Estimates, from a fitted model

Columns: ML-estimated band gap [electron volts]; ML-estimated room-temperature thermal conductivity [W m⁻¹ K⁻¹]; ML-estimated volume modulus [GPa]
SiCdAg2Se4 is 2.01 0.430 52
Ni$_{0.3}$Zn$_{0.7}$H$_2$O$_2$ is 4.05 2.99 63
BaNiSeO is 0.77 2.09 50
BiCl$_3$Mg$_4$N$_2$S is 2.48 1.94 56
Zn$_{0.3}$Ga$_{0.87}$P$_{0.7}$S$_{0.13}$ is 1.83 4.94 74
CoCr$_2$MoO$_7$ is 1.75 3.43 130
LaO$_4$SiTl is 4.15 1.66 65
Cu$_2$In$_{1.98}$Tb$_{0.02}$GeS$_6$ is 1.86 1.71 50
CoIr$_2$O$_{0.08}$S$_{3.92}$ is 0.81 7.2 120
CaCe$_2$O$_4$ is 3.02 2.48 110
K$_{2.75}$Li$_{0.25}$AgSn$_3$O$_8$ is 3.16 2.81 110
K2CuS2 is 1.75 1.35 28
CsLaSe$_4$ is 1.77 0.77 29
K2HfTe3Mo3O18 is 3.27 1.24 42
AgSmSiS4 is 2.93 0.78 53
Zn$_{0.94}$Mn$_{0.06}$Te is 2.30 5.8 49
GeOsS is 1.22 12.4 170
Ag$_2$Li$_2$S$_4$Ti is 2.08 1.15 37
Cs$_{0.95}$Rb$_{0.05}$Bi$_5$Se$_8$ is 0.47 0.54 32
AuSbSe$_4$ is 0.89 1.30 27
Ag$_2$NdO$_3$Tl is 2.34 0.97 68
LaMg$_3$S$_6$Sc is 2.73 1.48 64
Pb$_{0.95}$Ca$_{0.05}$TiO$_3$ is 3.66 2.40 77
Mn$_{0.96}$Sr$_{0.04}$O$_2$ is 1.06 11.4 170